At the ML-r²SCAN level, CaAu11Ge [C2/m] shows a root-mean-square Fermi velocity of 7.9 ×10⁵ m/s.

At the ML-r²SCAN level, TaV2B [Cmcm] shows a root-mean-square Fermi velocity of 2.87 ×10⁵ m/s.